Estimated by a model fitted to DFT

bixbyite diindium trioxide in Ia-3, indium vacancy defect complexed with oxygen-site bromine by surrogate DFT-HSE06 (remark: shallow levels aren't counted) -> (0/1+) level relative to the valence band maximum 1.66 eV
alpha-aluminum(III) oxide, interstitial oxygen complexed with an interstitial copper atom by ML-DFT-HSE06 (remark: shallow levels aren't counted) -> (3-/1-) level relative to the valence band maximum 7.84 eV